# ML estimates for known or invented materials

According to ML-r2SCAN+rVV10, Nb3Se2S4 in Fm-3m has a R(450 nm) of 29 %.

At the ML-HSE level, As on B's site in B32Sb3As28P in P-1 (remark: further charges may be stable) shows a (1+/0) level's depth below the conduction band minimum of 0.6 eV.